# ML estimates for possibly hypothetical materials (not calculations)

With ML-HSE06, we obtain for Y2CaSrSi3O11 [Cc, monoclinic] an estimated energy band gap of 6.57 eV.

With ML-HSEsol, we obtain for Ca6N2S3 [R-3c] an estimated energy band gap of 2.89 eV.

With ML-HSE06, we obtain for Bi4Tl3Ce2Cs3S12 [Pnma, orthorhombic] an estimated energy band gap of 1.92 eV.

Calculations on TaCu2AuSe4 [P2_1/c, monoclinic] with ML-HSE06 yield an estimated energy band gap of 1.94 eV.